Rough figures, taken from calculations and perturbed at random.

Q: What is the approximate DFT-r2SCAN solute-vacancy binding energy (positive = attractive) for Cr migration by the vacancy mechanism in Mo (Im-3m, bcc, on Mo's site, paired with a vacancy of Mo)? A: 0.1 eV.
For hexagonal VP(101̄0)/tetragonal BiOCl(001) (remark: this method failed a lab check: a barrier's change between two metals on one substrate), the approximate r²SCAN+rVV10 with HSE06 band edges p-type Schottky barrier height is 3.2 eV.
Here the ΔSBH for electrons for the As-doped a-Co₀.₅₀Si₀.₅₀/Si contact (sample 2, dopant on Si site 2 in plane 4, with 4 Si neighbors) is given by approximate r²SCAN (VASP, relaxed) as about -0.92 eV.
The predicted energy of segregation from the silicon interior to the interface for F as an interstitial at the interface of GaP on Si(001) (0.84×10¹⁴ per cm²), using approximate DFT-r2SCAN, is about -0.39 eV.
Approximate DFT-HSE06 | F on O's site next to Mo on In's site in bixbyite In2O3 (Ia-3) | binding energy (positive if bound) for neutral defects | about -0.4 eV
Checked the approximate DFT-r2SCAN metastable E(+4/+3) - E_VBM for N on O's site next to Y on Hf's site in HfSiO4 (I41/amd) (remark: N_O–Y_Hf(+4) may not be converged; the host may rearrange around N_O–Y_Hf(+4)) and got 0.47 eV.
The binding energy (positive if bound) for neutral defects for the complex formed by an In-on-Hf substitution and an In-on-Hf substitution (InHf–InHf) in monoclinic hafnium oxide (#14), according to approximate DFT-HSE06, is 1.11 eV.
According to approximate HSE06 + SOC, the barrier height for holes going from Cd₀.₄₃₇₅Mg₀.₅₆₂₅S₀.₈₇₅Te₀.₁₂₅ to Cd₀.₂₅Mg₀.₇₅S₀.₆₈₇₅Te₀.₃₁₂₅ for the Cd₀.₄₃₇₅Mg₀.₅₆₂₅S₀.₈₇₅Te₀.₁₂₅–Cd₀.₂₅Mg₀.₇₅S₀.₆₈₇₅Te₀.₃₁₂₅ heterointerface on InP(001) equals about -0.48 eV.
Approximate DFT-HSE06 binding energy (positive if bound) for Ge(Si)⁰ + Si(C)⁺¹ → (Ge(Si)-Si(C))⁺¹ for Ge on Si's site next to Si on C's site in 4H-SiC (P63mc) (remark: Ge_Si–Si_C(+1) can rearrange into a lower defect): 0.08 eV.
The predicted E(+1/0) - E_VBM for the complex formed by a B vacancy and an interstitial H atom (V(B)–Hᵢ) in boron nitride (#216), using approximate PBE0, is 1.0 eV.
Turning to interstitial Li at the Si/Si₀.₇₅Ge₀.₂₅(001) interface (0.83×10¹⁴ per cm²) (remark: the alloy is an ordered stand-in), the approximate DFT-r2SCAN E_seg (relative to bulk Si₀.₇₅Ge₀.₂₅) amounts to about -0.06 eV.
The predicted energy of segregation from the germanium interior to the interface for Si₀.₅Ge₀.₅ on Ge(001) with a substitutional Sn impurity (Ge or Si site) at the interface (1.55×10¹⁴ per cm²) (remark: the alloy is an ordered stand-in), using approximate DFT-r2SCAN, is -0.04 eV.
Property: barrier height for holes going from In₀.₁₂₅Al₀.₈₇₅As₀.₇₅P₀.₂₅ to In₀.₅Ga₀.₅P; system: the In₀.₁₂₅Al₀.₈₇₅As₀.₇₅P₀.₂₅–InₓGa₁₋ₓP (x = 0.5) heterointerface on GaAs(001); approximate HSE06 + SOC value: -0.17 eV.
